ML-r²SCAN gives C₁₇H₁₀N₄O₅ in C2/c, #15 a hole mass of 8.0 mₑ.
ML-r²SCAN predicts that the terbium hafnium oxide Tb₂HfO₅ in Pnma, #62 has a hole mass of 2.36 mₑ.
ML-r2SCAN+rVV10 predicts that ordered Cs₀.₂K₀.₈Cl in Immm, #71 has a hole mass of 3.08 mₑ.
ML-r²SCAN predicts that Ba₂AgCuS₂F₂ in P4̄m2, #115 has a hole mass of 1.40 mₑ.